Machine-learning estimates, not calculations

- monoclinic HfO2 (P21/c), Al on Hf's site next to K on Hf's site: estimated HSE06 hybrid DFT binding energy (positive if they attract) (Fermi level at the host's own trapped hole's level) 1.06 eV